A fitted model's guesses for real and hypothetical materials (not first-principles results)

Calculations on Ti(0001)/lithium niobate-type LiTaO3(11−20) with ML-r2SCAN+rVV10 (remark: this method failed a lab check) yield a work of separation (WoS) of 3.07 J m⁻².

With ML-r²SCAN, we obtain for Mg5Ga2Ag4Sn3Au3 in Pmmm a bulk modulus B of 75 GPa.